Within ML-r2SCAN meta-GGA, ZnP2 [P41212] is found to have a mean LO phonon frequency ωLO of 33.1 meV. Ta3Cr3C [Fd-3m] was studied in ML-r2SCAN meta-GGA, where its lattice vibrational free energy at 50 K equals 48.3 meV/atom.